Task: estimate the ML-r2SCAN result for Mg<sub>4</sub>Sc<sub>6</sub>Zn<sub>2</sub>Ru<sub>3</sub> [C2/c, No. 15].
Answer: unscreened plasma energy (minimum over polarisation directions) 2.0 eV

Task: estimate the ML-r2SCAN result for Y5ScRh6 [Cmmm].
Answer: plasmonic quality factor −ε<sub>1</sub>/ε<sub>2</sub> at 633 nm 0.5

Q: What does ML-r2SCAN give for Zr<sub>5</sub>Sb [P-62m, No. 189]?
A: The minimum plasma frequency is 2.8 eV.

Task: estimate the ML-r2SCAN+rVV10 result for SrP<sub>3</sub> [P-1, No. 2].
Answer: vibrational free energy at 1000 K -326 meV/atom

Task: estimate the ML-r2SCAN and HSE06 result for Sb3MnInS7 [P63].
Answer: longitudinal e<sub>max</sub> 1.3 C/m²

Q: What does ML-r2SCAN give for TiCoRhGa [F-43m]?
A: The shear sound velocity is 3.1 km s⁻¹.

Task: estimate the ML-r2SCAN+U and HSE06 result for BaFeSiGeO<sub>6</sub> [P-1, No. 2].
Answer: ε<sub>0</sub> − ε<sub>∞</sub> 6

Q: What does ML-r2SCAN give for ZrScPd2 [P4/mmm]?
A: The ε<sub>2</sub> at 0.75 eV excluding the intraband (Drude) term is 24.

Q: What does ML-r2SCAN with HSE06 band edges give for the N<sub>Si</sub> defect in Ca<sub>2</sub>Si (dicalcium silicide) [Pnma, No. 62] (remark: further charges may be stable)?
A: The donor level (+/0) below E<sub>c</sub> is 0.2 eV.

Q: What does ML-r2SCAN give for Ni<sub>5</sub>YGa<sub>6</sub> [R-3m, No. 166]?
A: The 633 nm reflectance is 50 %.

Task: estimate the ML-r2SCAN result for SnO(WO<sub>4</sub>) [C2/c, No. 15].
Answer: largest gap in the phonon spectrum 103 cm-1

Q: What does ML-r2SCAN give for Y<sub>2</sub>CoRh<sub>3</sub>Si<sub>4</sub> [P-4m2, No. 115]?
A: The cohesion energy is 5.9 eV atom⁻¹.

Q: What does ML-r2SCAN give for Fe4Co10O17 [R-3m]?
A: The DOS at the Fermi level is 0.22 per eV per atom.

Q: What does ML-r2SCAN give for MgFeAsO [P4/nmm, No. 129]?
A: The λ<sub>dip</sub> (reflectance) is 510 nm.

Task: estimate the ML-r2SCAN result for La<sub>5</sub>Pt<sub>4</sub>ZnAl<sub>15</sub> [I4mm, No. 107].
Answer: minimum plasma frequency 2.9 eV

Task: estimate the ML-r2SCAN+rVV10 result for Sc<sub>2</sub>Mn<sub>2</sub>As<sub>2</sub>Se<sub>3</sub> [P-3m1, No. 164].
Answer: 650 nm reflectance 31 %